compound & space group & case & method & remark & result \\
\hline
Ag$_2$MgSnS$_4$ & I$\bar{4}$ & Cr$_{\mathrm{Sn}}$ defect & ML-HSE06 & further charges may be stable & (0/-1) level relative to the valence band maximum 1.19 eV \\
amorphous Ge–Sb–Te (22 at.% Ge, 17 at.% Sb and 61 at.% Te) & - & - & ML-r2SCAN+rVV10 & a learned potential made the glass & energy of formation 0.04 eV/atom \\
Mg10Zn2In5AgPt & P42/mmc & - & ML-r2SCAN & - & unscreened plasma frequency 6.25 eV \\
HfSiS/monolayer PtSe$_2$ contact & - & - & ML-r2SCAN+rVV10 with HSE06 band edges & this method failed a lab check & Schottky barrier Φ$_n$ 0.76 eV \\
amorphous Al55Na37Bi8 oxide & - & - & ML-r2SCAN with HSE06's shift & a learned potential made the glass; this method failed a lab check & predicted Tauc bandgap E$_g$ 4.33 eV \\
cubic Si (100)/tetragonal LaOF (001) heterojunction & - & - & ML-r2SCAN+rVV10 with HSE06 band edges & - & valence band step from LaOF to Si 3.33 eV \\
GeIn & P4/mmm & (100) facet & ML-r2SCAN+rVV10 & - & work function 4.24 eV \\
ScAlPt4P2 & Amm2 & - & ML-r2SCAN & - & incompressibility 182 GPa \\
Gd$_6$Co$_2$W$_6$O$_{25}$ & I4$_1$/a & - & ML-r2SCAN+U and HSE06 & - & static ε$_r$ 24.8 \\
RbVO2(HfO4)·H2O & P21/c & (010) surface & ML-r2SCAN & - & specific surface energy 0.33 J/m2 \\
Sr3CaIrO6 & R-3c & Ca and Sr on each other's sites, charge: 0 & ML-r2SCAN & - & ΔE for site exchange of a nearby atom pair 1.06 eV \\
interface between Ag (111) and AlN (10$\bar{1}$0) & - & - & ML-r2SCAN+rVV10 with HSE06 band edges & - & Schottky barrier Φ$_n$ 3.18 eV \\
LiAl(SbSe4)F & P-1 & - & ML-r2SCAN & - & m$_e$* 0.53 m_0 \\
Cd solute in Co at 650 K & - & - & ML-r2SCAN & - & segregation free energy at grain boundaries (ΔF$_{seg}$) -0.67 eV \\
amorphous Ga37Si13Te50 & - & - & ML-HSE06 & a learned potential made the glass & predicted band gap (tail states excluded) 1.80 eV \\
NaMnAgGeSe$_4$ & P$\bar{1}$ & - & ML-r2SCAN & - & static ε$_r$ 12.3 \\